- amorphous La73Sb21Ti6 oxide: ML-r²SCAN (remark: a learned potential made the glass) ΔE_f -3.13 eV per atom
- amorphous As79La21 oxynitride with 30% N: ML-r²SCAN (remark: a learned potential made the glass) ΔE_f -1.74 eV per atom
- SiAlZrON glass (21.7 at.% Si, 9.5 at.% Al, 6.8 at.% Zr, 43.4 at.% O and 18.6 at.% N): ML-r²SCAN (remark: a learned potential made the glass) ΔE_f -2.42 eV per atom
- Y-La-O glass (cation ratio Y:La = 81:19): ML-r²SCAN (remark: a learned potential made the glass) ΔE_f -3.43 eV per atom
- silicon yttrium titanium oxide glass (Y/(Si+Y+Ti) = 0.32, Ti/(Si+Y+Ti) = 0.3): ML-r²SCAN (remark: a learned potential made the glass) ΔE_f -3.26 eV per atom
- amorphous S95Sr5 oxide: ML-r²SCAN (remark: a learned potential made the glass) ΔE_f -2.01 eV per atom
- amorphous Si63Al32Ti5 oxide: ML-r²SCAN (remark: a learned potential made the glass) ΔE_f -2.97 eV per atom
- amorphous Ta51Si49 oxynitride with 8% N: ML-r²SCAN (remark: a learned potential made the glass) ΔE_f -2.75 eV per atom